Estimates, from a fitted model

# ML-estimated a lattice parameter [Å]; ML-estimated linear thermal expansion coefficient [10⁻⁶ K⁻¹]; ML-estimated modulus of rigidity [GPa]
Cu1 O8 Pb4 V1 (F-43m) is 8.8 12 26